Interstitial Cu in SiO2 (C2221) was studied in ML-r²SCAN with HSE06 band edges (remark: further charges may be stable), where its (1+/0) defect level above the top of the valence band equals 5.33 eV. In on Cd's site in Cd4SeS3 (R3m) was studied in ML-r²SCAN+rVV10 with HSE06 band edges (remark: further charges may be stable), where its (1+/0) defect level above the top of the valence band equals 1.68 eV. A native As interstitial in monoclinic Al4InBi2As3 (Cm, no. 8) was studied in ML-HSE06 (remark: further charges may be stable), where its (1+/0) defect level above the top of the valence band equals 0.22 eV. A native O interstitial in monoclinic barium gallate (P21/c, no. 14) was studied in ML-HSE06 (remark: further charges may be stable), where its (1+/0) defect level above the top of the valence band equals 1.20 eV.